These calculated values have been blurred a little, so none is exact.

In the case of diffusion of interstitial Cl in bixbyite scandium oxide (No. 206, 1- charge state) (remark: In r2SCAN a form with the displaced host atom further from the guest, or the host further rearranged, lies up to 0.6 eV below the lowest compact form), the migration barrier in all three dimensions from approximate HSE06 is 1.96 eV.
Applied to diffusion of interstitial Hf in zincblende cadmium telluride (No. 216, 4+ charge state), approximate HSE06 gives the migration barrier in all three dimensions as about 2.18 eV.
Using approximate HSE06, we find that the energy barrier for migration within the (0 0 1) plane for Vac$_\text{Ga}$-mediated In$_\text{Ga}$ diffusion in wurtzite gallium nitride (No. 186, 3- charge state) is 1.79 eV.
Entry for vacancy-mediated vanadium diffusion on the Ir sublattice in fcc iridium (No. 225): approximate r²SCAN migration barrier in all three dimensions = about 2.9 eV.
For reference, the approximate r²SCAN migration barrier in all three dimensions for diffusion of interstitial Br in wurtzite zinc oxide (No. 186, 1- charge state) is about 1.07 eV.
For the energy barrier for migration within the (0 0 1) plane of diffusion of interstitial Mo in 4H-silicon carbide (No. 186, 1+ charge state, unpaired electrons: 1), approximate HSE06 yields 3.15 eV.
We report the approximate r²SCAN migration barrier in all three dimensions for N migration by the vacancy mechanism in GeO2 (P3121, α-quartz, on O's site, paired with a vacancy of O, charge +1) (remark: r2SCAN's barrier changed by -0.34 eV from the smaller supercell to the larger, so it may not be converged in the cell's size; In r2SCAN a form with the empty site further from the guest, or the host further rearranged, lies up to 1.4 eV below the lowest compact form; The r2SCAN search in 243 sites also met a path whose top is at only about 2.0 eV) as 3.1 eV.
Density functional theory with approximate r²SCAN puts the ΔE$_{m}$ ([0 0 1] direction) for diffusion of interstitial K in rutile germanium dioxide (No. 136, 1+ charge state) at 0.22 eV.
Our approximate r²SCAN estimate of the migration barrier in all three dimensions for Vac$_\text{O}$-mediated N$_\text{O}$ diffusion in garnet YAG (No. 230, 1+ charge state) is 1.32 eV.
The short answer is that the approximate r²SCAN migration barrier in all three dimensions for diffusion of interstitial vanadium in bixbyite indium oxide (No. 206, 5+ charge state) is about 1.78 eV.
When diffusion of interstitial vanadium in hexagonal lanthanum oxide (No. 164, 2+ charge state, unpaired electrons: 3) (remark: The lowest form's or the saddle's largest moves, in the smaller cell and then in HSE06, add up to over 0.8 Å, so HSE06's value is less sure) is treated with approximate HSE06, the energy barrier for migration within the (0 0 1) plane is 2.04 eV.
Property: energy barrier for migration within the (1 0 0) plane; system: diffusion of interstitial Ru in monoclinic hafnium oxide (No. 14, 1+ charge state, unpaired electrons: 1); approximate HSE06 value: about 3.4 eV.
Method: approximate r²SCAN; property: migration barrier in all three dimensions; structure: B migration by the interstitial mechanism in TiN (Fm-3m, rock-salt); value: 0.75 eV.
In approximate r²SCAN, the migration barrier in all three dimensions associated with Ti migration by the vacancy mechanism in GaSb (F-43m, zinc-blende, on Ga's site, paired with a vacancy of Ga, charge -2) is about 1.4 eV.
When diffusion of interstitial Hf in θ-alumina (No. 12, 4+ charge state) (remark: The lowest form distorts the whole of the smaller supercell, so paths through it had only the larger one's lighter search; In r2SCAN a form with the displaced host atom further from the guest, or the host further rearranged, lies up to 0.3 eV below the lowest compact form) is treated with approximate r²SCAN, the ΔE$_{m}$ ([0 1 0] direction) is about 2.2 eV.
